film of orthorhombic Mo₂C (101) on tetragonal AgLaOS (001) by ML-r2SCAN+rVV10 with HSE06 band edges (remark: this method failed a lab check) -> electron barrier height 0.64 eV
film of rock-salt NdTe (100) on cubic RbCaF₃ (100) by ML-r2SCAN+rVV10 with HSE06 band edges (remark: this method failed a lab check; 4f levels left out) -> electron barrier height 1.10 eV
I41md NbP(001) on Pnnm InS(101) by ML-r2SCAN+rVV10 with HSE06 band edges (remark: this method failed a lab check) -> electron barrier height 0.60 eV
film of δ-NbN (100) on orthorhombic InGaN₂ (010) [wurtzite (10-10)] by ML-r2SCAN+rVV10 with HSE06 band edges (remark: this method failed a lab check) -> electron barrier height -0.03 eV
Fm-3m Ag(110) on R-3m LaCuO2(11-20) by ML-r2SCAN+rVV10 with HSE06 band edges (remark: this method failed a lab check) -> electron barrier height 1.70 eV
film of rhombohedral Pt₂Te₃ (0001) on cubic InAs (110) by ML-r2SCAN+rVV10 with HSE06 band edges (remark: this method failed a lab check) -> electron barrier height -0.25 eV
Fm-3m HoS(100) on P4/nmm NaMgAs(001) by ML-r2SCAN+rVV10 with HSE06 band edges (remark: this method failed a lab check; 4f levels left out) -> electron barrier height -0.02 eV
P63/mmc C(0001) on R-3m Ba3P2O8(0001) by ML-r2SCAN+rVV10 with HSE06 band edges (remark: this method failed a lab check) -> electron barrier height 5.58 eV
film of bcc V (100) on orthorhombic Ca₂Ge (100) by ML-r2SCAN+rVV10 with HSE06 band edges (remark: this method failed a lab check) -> electron barrier height 0.12 eV
film of tetragonal TaO₂ (100) on cubic Cu₃TaS₄ (100) by ML-r2SCAN+rVV10 with HSE06 band edges (remark: this method failed a lab check) -> electron barrier height 1.37 eV
film of cubic YMg (100) on tetragonal InGaP₂ (100) [zincblende (110)] by ML-r2SCAN+rVV10 with HSE06 band edges (remark: this method failed a lab check) -> electron barrier height 0.89 eV
Fm-3m LaS(100) on P-3c1 Mg4Ta2O9(0001) by ML-r2SCAN+rVV10 with HSE06 band edges (remark: this method failed a lab check) -> electron barrier height 0.62 eV